ML estimates for possibly hypothetical materials (not simulated directly):

ML-DFT (r2SCAN) run on Cr7ReN16 (I4/mmm) finished: reflectance at 550 nm = 44 %
ML-DFT (r2SCAN) run on Zr2VPtN (P4/mmm) finished: reflectance at 550 nm = 51 %
ML-DFT (r2SCAN) run on Si10Ni3Ru8Pt (Pmma) finished: reflectance at 550 nm = 46 %
ML-DFT (r2SCAN) run on Mg2Cu4Ga3Si (P-4m2) finished: reflectance at 550 nm = 67 %
ML-DFT (r2SCAN) run on Ba6V10Cu3Si21W10Au12 (C2) finished: reflectance at 550 nm = 50 %
ML-DFT (r2SCAN) run on Ca2Pt3Ti (R-3m) finished: reflectance at 550 nm = 55 %
ML-DFT (r2SCAN) run on BaGa11CoCu5Ir2 (Ibam) finished: reflectance at 550 nm = 57 %
ML-DFT (r2SCAN) run on SmGeHg (P-62m) finished: reflectance at 550 nm = 53 %
ML-DFT (r2SCAN) run on Si4AuIn5 (P4/mmm) finished: reflectance at 550 nm = 68 %
ML-DFT (r2SCAN) run on NdRe4P12 (Im-3) finished: reflectance at 550 nm = 44 %
ML-DFT (r2SCAN) run on ThAl2Zn (Cmcm) finished: reflectance at 550 nm = 64 %
ML-DFT (r2SCAN) run on Hf4Zn3Ge (P4/mmm) finished: reflectance at 550 nm = 50 %
ML-DFT (r2SCAN) run on La2CuAu3 (Imm2) finished: reflectance at 550 nm = 48 %
ML-DFT (r2SCAN) run on Ca2In4GaHg (P4/mmm) finished: reflectance at 550 nm = 77 %
ML-DFT (r2SCAN) run on Rh6Ge2Si (P-62m) finished: reflectance at 550 nm = 57 %
ML-DFT (r2SCAN) run on Zr5Zn2Sn (I4/mcm) finished: reflectance at 550 nm = 45 %
ML-DFT (r2SCAN) run on Sc2Rh4Pd2Ag (I4/mmm) finished: reflectance at 550 nm = 55 %
ML-DFT (r2SCAN) run on Zr3Sn (Pm-3n) finished: reflectance at 550 nm = 54 %
ML-DFT (r2SCAN) run on ZnLa2Rh (R-3m) finished: reflectance at 550 nm = 47 %
ML-DFT (r2SCAN) run on Zr5IrMg6 (P2/m) finished: reflectance at 550 nm = 57 %
ML-DFT (r2SCAN) run on SrScNi2Ag2 (P6_3/mmc) finished: reflectance at 550 nm = 55 %
ML-DFT (r2SCAN) run on Y2Au3GaGe4 (P-4m2) finished: reflectance at 550 nm = 58 %
ML-DFT (r2SCAN) run on Sr5ZnIn2 (Pbam) finished: reflectance at 550 nm = 59 %
ML-DFT (r2SCAN) run on ZrCuIn (P6_3/mmc) finished: reflectance at 550 nm = 44 %